{"compound": "Sc2CuGe3", "space_group": "Cm", "method": "ML-r²SCAN", "33 component of the elastic stiffness tensor in Voigt notation [GPa]": 161}